Estimated by a model fitted to DFT

surrogate r²SCAN+rVV10 gives rhombohedral YI3(0001) on a rhombohedral Bi2Te3(0001) substrate a work of separation per unit area of 0.22 J/m2.
surrogate r²SCAN+rVV10 gives rhombohedral PrAlO3(01-12) on a cubic Si(100) substrate a work of separation per unit area of 2.16 J/m2.
surrogate r²SCAN+rVV10 predicts that α-Pt2Si(101) on a cubic RuSi(100) substrate (remark: this method failed a lab check: work of separation) has a work of separation per unit area of 3.34 J/m2.
surrogate r²SCAN+rVV10 predicts that AlB2-type ThNi2(0001) on an orthorhombic Bi2O2S(021) substrate (remark: this method failed a lab check: work of separation) has a work of separation per unit area of 3.27 J/m2.
surrogate r²SCAN+rVV10 predicts that bcc Na(110) on a D022 NbGa3(101) substrate has a work of separation per unit area of 1.41 J/m2.
surrogate r²SCAN+rVV10 predicts that perovskite CaSnO3(001) on a cubic LiBr(110) substrate has a work of separation per unit area of 1.13 J/m2.
surrogate r²SCAN+rVV10 gives cubic SrMg(110) on a tetragonal ZnCN2(110) substrate (remark: this method failed a lab check: work of separation) a work of separation per unit area of 1.12 J/m2.
surrogate r²SCAN+rVV10 gives orthorhombic NiSi(001) on a M'-GdTaO4(001) substrate (remark: this method failed a lab check: work of separation) a work of separation per unit area of 1.49 J/m2.
surrogate r²SCAN+rVV10 gives tetragonal AgInS2(101) on a tetragonal CdSnP2(101) substrate a work of separation per unit area of 1 J/m2.
surrogate r²SCAN+rVV10 predicts that cubic LaH2(111) on a hexagonal TaSi2(0001) substrate has a work of separation per unit area of 2.31 J/m2.
surrogate r²SCAN+rVV10 gives AuCu3-type TmIn3(100) on a hexagonal HfB2(10-11) substrate a work of separation per unit area of 2.6 J/m2.
surrogate r²SCAN+rVV10 predicts that monoclinic Al2O3(100) on a cubic PtP2(100) substrate has a work of separation per unit area of 0.4 J/m2.
surrogate r²SCAN+rVV10 predicts that rock-salt TbAs(100) on an orthorhombic Ir2Si(001) substrate has a work of separation per unit area of 2.41 J/m2.
surrogate r²SCAN+rVV10 gives Pm-3n Cr3Si(100) on Fm-3m Xe(110) (remark: this method failed a lab check: work of separation) a work of separation per unit area of 0.31 J/m2.
surrogate r²SCAN+rVV10 gives α-MoGe2(001) on a rhombohedral NaYS2(0001) substrate (remark: this method failed a lab check: work of separation) a work of separation per unit area of 0.49 J/m2.
surrogate r²SCAN+rVV10 predicts that Pbcn Mo2C(101) on R-3m Pt3Te4(0001) has a work of separation per unit area of 2.12 J/m2.